NaTi₂Se₃ (11-20) surface (space group P6₃/mmc)
functional: ML-r²SCAN
electron work function: 4.02 eV

Y8AuIn3 (space group P63mc), (10-10) surface
functional: ML-r²SCAN
electron work function: 3.30 eV

In₅Si₆B₆Pd₃ (011) surface (space group Pmmm)
functional: ML-r²SCAN
electron work function: 4.48 eV

Ca₃RhCu (113) surface (space group Cmcm)
functional: ML-GGA-PBEsol
electron work function: 2.87 eV